Surrogate-model predictions

We ran estimated r2SCAN+rVV10 on NaTl-type LiGa(111)/cubic FeRh(111) and found that its W_sep is 2.62 J m-2.